# Learned estimates of DFT results for materials that may not exist (not simulated directly)

- BaSbS2F (P4/nmm, #129): ML-DFT-r2SCAN high-frequency dielectric constant ε_∞ (r2SCAN) 14.4
- Ra2Sm2Cu2Ti2O11 (P4/mmm): ML-DFT-HSE06 high-frequency relative permittivity 4.89